Machine-learning estimates, not calculations

Q: What does ML-estimated r2SCAN+rVV10 give for a film of La2TiO5 (100) on CsAgO (110)?
A: The work of separation is 0.9 J/m².